A fitted model's guesses for possibly hypothetical materials.

Within ML-r2SCAN meta-GGA, glassy 93Ta2O5·7Al2O3 (remark: a learned potential made the glass) is found to have an ε(0) of 18.
Within ML-r2SCAN meta-GGA, glassy Ge18Sb9Te47Se26 (remark: a learned potential made the glass) is found to have an ε(0) of 22.
amorphous Sr33Hf27Al24Si16 oxide was studied in ML-r2SCAN meta-GGA (remark: a learned potential made the glass), where its ε(0) equals 11.
amorphous As42Si32Ti20B6 oxide was studied in ML-r2SCAN meta-GGA (remark: a learned potential made the glass), where its ε(0) equals 7.2.
Within ML-r2SCAN meta-GGA, amorphous Si60Al40 at 2.481 g/cm³ (remark: a learned potential made the glass) is found to have an ε(0) of 18.
glassy 85.2Nb2O5·14.8TiO2 was studied in ML-r2SCAN meta-GGA (remark: a learned potential made the glass), where its ε(0) equals 25.
amorphous Si29N34H25Mg12 at 2.401 g/cm³ was studied in ML-r2SCAN meta-GGA (remark: a learned potential made the glass), where its ε(0) equals 8.
Within ML-r2SCAN meta-GGA, glassy 59.7ZrO2-35.6SiO2-4.7Ta2O5 (mol%) (remark: a learned potential made the glass) is found to have an ε(0) of 14.
amorphous H38N32B25Si5 at 1.727 g/cm³ was studied in ML-r2SCAN meta-GGA (remark: a learned potential made the glass), where its ε(0) equals 4.6.
amorphous Hf75Nb19B6 oxynitride with 30% N was studied in ML-r2SCAN meta-GGA (remark: a learned potential made the glass), where its ε(0) equals 23.
glassy Hf0.67Al0.33O1.035N0.533 was studied in ML-r2SCAN meta-GGA (remark: a learned potential made the glass), where its ε(0) equals 19.
amorphous Si72Al18B10 oxynitride with 33% N was studied in ML-r2SCAN meta-GGA (remark: a learned potential made the glass), where its ε(0) equals 5.8.
Within ML-r2SCAN meta-GGA, glassy Hf0.62Si0.19Mg0.13Al0.06O0.736N0.736 (remark: a learned potential made the glass) is found to have an ε(0) of 19.
Within ML-r2SCAN meta-GGA, glassy Si0.96Y0.04O0.792N0.792 (remark: a learned potential made the glass) is found to have an ε(0) of 6.7.
glassy Se61S39 was studied in ML-r2SCAN meta-GGA (remark: a learned potential made the glass), where its ε(0) equals 6.4.
Within ML-r2SCAN meta-GGA, glassy Si0.59Lu0.24La0.17O1.093N0.468 (remark: a learned potential made the glass) is found to have an ε(0) of 12.
amorphous Ga40Nb17Se43 was studied in ML-r2SCAN meta-GGA (remark: a learned potential made the glass), where its ε(0) equals 16.
glassy 37La2O3-32Ta2O5-31Al2O3 (mol%) was studied in ML-r2SCAN meta-GGA (remark: a learned potential made the glass), where its ε(0) equals 18.
Within ML-r2SCAN meta-GGA, glassy Ge42Te22Se36 (remark: a learned potential made the glass) is found to have an ε(0) of 19.
glassy 75.8SiO2-11.2P2O5-8.1Al2O3-5Y2O3 (mol%) was studied in ML-r2SCAN meta-GGA (remark: a learned potential made the glass), where its ε(0) equals 4.9.
Within ML-r2SCAN meta-GGA, amorphous Mo73Ta27 oxynitride with 63% N (remark: a learned potential made the glass) is found to have an ε(0) of 24.
Within ML-r2SCAN meta-GGA, amorphous Si47Ti29Zn24 oxide (remark: a learned potential made the glass) is found to have an ε(0) of 9.
glassy La0.63Mg0.3Sr0.07O1.006N0.206 was studied in ML-r2SCAN meta-GGA (remark: a learned potential made the glass), where its ε(0) equals 23.
glassy 71SiO2-23.2B2O3-5.8Al2O3 (mol%) was studied in ML-r2SCAN meta-GGA (remark: a learned potential made the glass), where its ε(0) equals 3.8.